Predictions of a model fitted to DFT for known or invented materials (not calculations):

Formula  Symmetry  Functional  Maximum sphere-projected spin moment [μB]
CeCu₂W₃  P6/mmm  ML-r²SCAN  0.62
Sc₄WIr  C2/c  ML-r²SCAN  0.24